Estimated by a model fitted to DFT

Calculations on Fe on Zn's site next to Hf on Ga's site in crystalline InGaZnO4, with Ga and Zn ordered in rows with ML-HSE06 (remark: shallow levels aren't counted) yield a transition level below conduction band (+2/+1) of 1.21 eV.
With surrogate HSE06, we obtain for an extra F atom between lattice sites immediately neighbouring substitutional W on the Zr site in monoclinic ZrO2 a binding energy (positive if they attract) (Fermi level at mid-gap) of 0.63 eV.
Calculations on As on O's site next to Li on Hf's site in polar orthorhombic HfO2 with ML-HSE06 (remark: shallow levels aren't counted) yield a 0/-2 ionization level above the VBM of 3.08 eV.
Calculations on Sn on the C sublattice next to one P atom in place of a host Si atom in 4H-SiC with ML-HSE06 yield a Fermi-level-dependent binding energy at the conduction band's bottom of 0.54 eV.
With ML-predicted HSE06, we obtain for Cl on the N site beside an Ag_B substitution in c-BN a neutral complex dissociation energy of 9.48 eV.
With ML-HSE06, we obtain for an extra Co atom between lattice sites in the first coordination shell of a single Si vacancy in diamond cubic Si (Fd-3m) (remark: shallow levels aren't counted) a E(0/-1) − E_VBM of 0.68 eV.
Calculations on a nearest-neighbor pair of a Cr atom at an interstitial site and Ca replacing an Al atom in α-Al2O3 (R-3c) with ML-predicted HSE06 (remark: shallow levels aren't counted) yield a +2/+1 ionization level above the VBM of 2.19 eV.
Calculations on Mg occupying one Hf site and one Ge atom in place of a host Zr atom on neighbouring sites in Hf0.5Zr0.5O2 in hafnia's polar orthorhombic form, with Hf and Zr in alternate (001) planes with ML-HSE06 (remark: shallow levels aren't counted) yield a ε(-2/-4) measured down from the conduction band edge of 1.12 eV.
Calculations on Cd on Ga's site next to interstitial Na in wurtzite GaN (P63mc) with surrogate HSE06 yield a binding energy (positive if they attract) (between neutral defects) of 3.36 eV.
Calculations on a complex of a C atom occupying an O site and La replacing a Ga atom in β-Ga2O3 with estimated HSE06 yield a binding energy (positive if they attract) (C_O(+4) + La_Ga(0) → C_O–La_Ga(+4)) of -0.07 eV.
Calculations on In on Ga's site next to Si on Ga's site in zinc-blende GaAs (F-43m) with ML-HSE06 yield a binding energy with the Fermi level at the valence band's top of 0.02 eV.
With ML-estimated HSE06, we obtain for a complex of cadmium in place of one indium atom and substitutional zirconium on the indium sublattice in zinc-blende InP a binding energy at E_F = mid-gap of 0.32 eV.
Calculations on Ag on Si's site next to Se on Ge's site in SiGe, ordered as zinc blende (the real alloy is random) with surrogate HSE06 yield a binding energy (positive if they attract) (Ag_Si(-1) + Se_Ge(+1) → Ag_Si–Se_Ge(0)) of 2.03 eV.
Calculations on C on the N site next to P substituting for Al in 2H-AlN with ML-predicted HSE06 yield a binding energy (positive if they attract) (C_N(-1) + P_Al(+2) → C_N–P_Al(+1)) of 2.39 eV.
Calculations on Sc replacing a Si atom paired with a Se_O substitution in α-quartz SiO2 with ML-predicted HSE06 yield an energy released by the reaction Sc_Si(0) + Se_O(+1) → Sc_Si–Se_O(+1) of 3.09 eV.
With ML-predicted HSE06, we obtain for Sc in place of one Ti atom paired with an extra, interstitial N atom in anatase (TiO2) (remark: shallow levels aren't counted) a +1/0 thermodynamic level (from VBM) of 2.3 eV.
Calculations on Mg on Si's site next to Zr on Si's site in β-Si3N4 with surrogate HSE06 yield a binding energy with pair and constituents neutral of 0.55 eV.